Machine-learning estimates, not calculations

crystal & method & remark & work of separation [J/m²] \\
\hline
Fm-3m YP(100) on P63/mmc CuAlO2(10-10) & ML-predicted r2SCAN+rVV10 & this method failed a lab check: work of separation & 0.69 \\
Sn(100)–KBr(001) interface & ML-predicted r2SCAN+rVV10 & this method failed a lab check: a work of adhesion's change between two substrates & 0.31 \\
Pbcn W2C(101) on P63/mmc Zn(0001) & ML-predicted r2SCAN+rVV10 & - & 3.09 \\
C2/c GdNbO4(010) on Pbcm TlF(100) & ML-predicted r2SCAN+rVV10 & - & 0.39 \\
Fm-3m ScS(100) on I4/mmm NbGa3(101) & ML-predicted r2SCAN+rVV10 & - & 1.39 \\
Im-3m Cr(110) on Cmc21 Si2N2O(110) & ML-predicted r2SCAN+rVV10 & this method failed a lab check: work of separation & 2.39 \\
P4132 Ta3Al2C(100) on I-42m Zr3GeO8(001) & ML-predicted r2SCAN+rVV10 & this method failed a lab check: work of separation & 2.49 \\
P42/mnm Ti2N(110) on I4/m Nb5Te4(110) & ML-predicted r2SCAN+rVV10 & - & 2.3 \\
Fm-3m ScSe(100) on Fd-3m SrPd2(110) & ML-predicted r2SCAN+rVV10 & - & 1.76 \\
P63/mmc WS2(0001) on P21 HfZrO4(001) [ferroelectric hafnia (100)] & ML-predicted r2SCAN+rVV10 & - & 0.35 \\
Pbcn Mo2C(010) on Pnma PbBr2(001) & ML-predicted r2SCAN+rVV10 & this method failed a lab check: work of separation & 1.31 \\
P-421m BaSe3(001) on Fm-3m Li3Sb(100) & ML-predicted r2SCAN+rVV10 & - & 0.98 \\